Estimated by a model fitted to DFT

zinc-blende GaP, Zr_Ga substitutional defect as a nearest neighbour of substitutional Lu on the Ga site by ML-estimated HSE06 → binding energy (positive if they attract) (Lu_Ga(0) + Zr_Ga(0) → Lu_Ga–Zr_Ga(0)) 0.12 eV
β-Ga2O3 (space group C2/m), 1NN complex of In on the Ga sublattice with Te substituting for O by estimated HSE06 → binding energy at E_F = the host's own trapped hole's level 0.01 eV
monoclinic ZrO2 (space group P21/c), Ga_Zr-Ni_i pair by ML-predicted HSE06 → association energy for Ga_Zr(-1) + Ni_i(+1) → Ga_Zr–Ni_i(0) 0.94 eV
HfSiO4 (space group I41/amd), first-neighbour pair formed by a single Ta atom replacing Si and the Y_Hf substitutional defect by surrogate HSE06 → binding energy for Ta_Si(+1) + Y_Hf(-1) → Ta_Si–Y_Hf(0) 0.41 eV
hexagonal La2O3 (space group P-3m1), O vacancy beside Ag in place of one La atom by surrogate HSE06 → binding energy (positive if they attract) (Ag_La(-2) + v_O(0) → Ag_La–v_O(-2)) 0.66 eV
w-AlN, substitutional As on the N site paired with B substituting for Al at nearest-neighbour distance by surrogate HSE06 → binding energy in the neutral charge state 1.19 eV
zinc-blende CdTe, Ag_Cd-Ni_Cd complex by ML-HSE06 → fixed-charge binding energy (q = 0) 0.07 eV
HfZrO4 (space group Pc), Si at an O site beside Mn in place of one Zr atom, an ordered alloy by ML-estimated HSE06 → binding energy with the Fermi level at mid-gap 3.51 eV
HfO2 (space group Pca21), 1NN complex of Mg at a site normally held by Hf with substitutional Mo on the Hf site by surrogate HSE06 → binding energy of the neutral pair 4.59 eV
3C-SiC, nearest-neighbour configuration of a single In atom replacing C and the Te-on-C substitution by estimated HSE06 → binding energy (attraction positive) for In_C(+1) + Te_C(+2) → In_C–Te_C(+3) -0.36 eV
rutile TiO2, one F atom in place of a host O atom next to a single Mn interstitial by ML-HSE06 → pair binding energy at total charge 0 0.11 eV
beta-Si3N4, C atom occupying a N site next to C at a N site by ML-estimated HSE06 → binding energy (positive if they attract) (between neutral defects) 0.83 eV